- Ga (001)/Ba5Nb4O15 (0001): ML-r2SCAN+rVV10 with HSE06 band edges (remark: this method failed a lab check) electron barrier 0.33 eV
- Cd(0001) on NiGe(011) (MnP structure): ML-r2SCAN+rVV10 (remark: this method failed a lab check) work of separation 1.38 J/m²
- orthorhombic Bi7Ta3S18 [#36]: ML-DD-r2SCANH with spin-orbit coupling estimated band gap 1.32 eV
- cubic YHgIr7Rh7 [#225]: ML-r2SCAN energy of formation -0.11 eV/atom
- triclinic PbTe23S12O84 [#1]: ML-r2SCAN+rVV10 energy of formation -1.19 eV/atom
- tetragonal Sr2Mg2As2O [#139]: ML-r2SCAN electronic permittivity 7.14
- monoclinic Sm4HfHg4Pd3(011) [#6]: an ML model of the study of adsorption in HSE06+D4 (starting from r2SCAN's structures) adsorption energy of OH by HSE06+D4 -2.14 eV
- PtGe2 (010)/triclinic HfZrO4 (001) [baddeleyite (001)]: ML-r2SCAN+rVV10 with HSE06 band edges (remark: this method failed a lab check) electron barrier 1.27 eV
- orthorhombic hafnium pyrophosphate (HfP2O7) [#19]: ML-r2SCAN electronic permittivity 2.67
- tetragonal ordered BeTe0.5S0.5 [#122], Al incorporated on the Be sublattice (AlBe), optimal growth conditions for forming the defect: ML-r2SCAN with HSE06 band edges (remark: further charges may be stable) formation energy with Fermi level in mid gap 0.42 eV
- Lu17Al6CrO36 [P1]: ML-r2SCAN static permittivity 12.2
- ThO2 (110)/ScAuSn (100) junction: ML-r2SCAN+rVV10 with HSE06 band edges valence offset (film less substrate) -4.15 eV
- orthorhombic TiAuGaAl [#47], neutral Ti-site vacancy (VTi), Ti-rich conditions: ML-r2SCAN defect formation energy 1.84 eV
- Pmc21 InGaN2(100) [wurtzite (11-20)] on I-42d ZnGeP2(101): ML-r2SCAN+rVV10 with HSE06 band edges valence offset (film less substrate) -0.86 eV
- rhombohedral Bi15Er16WO48 [#146]: ML-r2SCAN energy of formation -2.57 eV/atom
- monolayer GeSe contacted by Os (10-10): ML-r2SCAN+rVV10 unrelaxed work of separation 3.71 J/m²
- trigonal Ge2PdS6 [#164], Cl incorporated on the S sublattice (ClS): ML-r2SCAN+rVV10 with HSE06 band edges (remark: further charges may be stable) transition level above valence band (+1/0) 0.91 eV
- Lu5AsS4 [Immm], (010) surface: ML-r2SCAN surface energy 0.70 J/m2
- tetragonal ZnIn2SiN4(102) [#121]: ML-r2SCAN surface energy 1.77 J/m2
- monoclinic MnCoP8(110) [#15]: ML-r2SCAN work function 5.19 eV
- trigonal KAgGeF6 [#150]: ML-HSE06 estimated band gap 4.88 eV
- Tl in Ag at 600 K: ML-r2SCAN free energy of segregation to grain boundaries -0.24 eV
- trigonal ordered Ca0.5Sr0.5BeH4 [#147]: ML-HSE06 estimated band gap 4.96 eV
- orthorhombic CsKW2O7 [#63]: ML-r2SCAN mean electron mass 1.42 m_e